{"compound": "Sc3Al2Ni12Bi5Pt8", "space_group": "P-4m2", "method": "ML-r2SCAN", "interband part of Im ε(ω) at a photon energy of 0.75 eV": 47}
{"compound": "Na2Ga3", "space_group": "R-3m", "method": "ML-r2SCAN", "interband part of Im ε(ω) at a photon energy of 0.75 eV": 29}
{"compound": "ScMgInAl", "space_group": "Pmc21", "method": "ML-r2SCAN", "interband part of Im ε(ω) at a photon energy of 0.75 eV": 36}
{"compound": "Y4BiSeS2", "space_group": "P2/m", "method": "ML-r2SCAN", "interband part of Im ε(ω) at a photon energy of 0.75 eV": 26}
{"compound": "SrRh4As12", "space_group": "Im-3", "method": "ML-r2SCAN", "interband part of Im ε(ω) at a photon energy of 0.75 eV": 19}
{"compound": "Te6Hf7", "space_group": "R-3m", "method": "ML-r2SCAN", "interband part of Im ε(ω) at a photon energy of 0.75 eV": 33}
{"compound": "La2ScPd3Sn4", "space_group": "P-4m2", "method": "ML-r2SCAN", "interband part of Im ε(ω) at a photon energy of 0.75 eV": 29}
{"compound": "SmPdSc", "space_group": "P-62m", "method": "ML-r2SCAN", "interband part of Im ε(ω) at a photon energy of 0.75 eV": 40}